Ho2CoZnC [P4/mmm] / ML-r2SCAN / enthalpy of formation: -0.39 eV/atom